Machine-learning estimates, not calculations

With surrogate r2SCAN, we obtain for substitutional Ni on the N sublattice diffusing with a N vacancy in rock-salt TiN a migration barrier of 3.37 eV.

With surrogate HSE06, we obtain for the first-neighbour pair formed by Si occupying one O site and N on the O sublattice in α-quartz SiO2 (remark: shallow levels aren't counted) a transition level above valence band (-1/-3) of 6.71 eV.

With ML-r2SCAN, we obtain for Hf atom at an interstitial site, q = +2 in SiC (4H) a migration barrier of 2.42 eV.

With surrogate HSE06, we obtain for Ca on In's site next to Ti on In's site in zinc-blende InP a binding energy in the neutral charge state of 1.41 eV.

Calculations on Sn substituting for Al paired with Te in place of one O atom in θ-Al2O3 with ML-HSE06 yield a binding energy (positive if they attract) (Sn_Al(+1) + Te_O(+3) → Sn_Al–Te_O(+4)) of -1.21 eV.

With ML-predicted HSE06, we obtain for Si on B's site next to Ta on B's site in zinc-blende BN an energy released by the reaction Si_B(+1) + Ta_B(+2) → Si_B–Ta_B(+3) of -1.38 eV.

Calculations on Ag on Si's site next to Ru on Si's site in Si-I with ML-predicted HSE06 (remark: shallow levels aren't counted) yield a ε(+1/0) above the valence band maximum of 0.38 eV.

With estimated HSE06, we obtain for Li at a site normally held by In and a single Zr atom replacing In on neighbouring sites in bixbyite In2O3 (remark: shallow levels aren't counted) a 0/-1 charge-state transition energy above the VBM of 0.87 eV.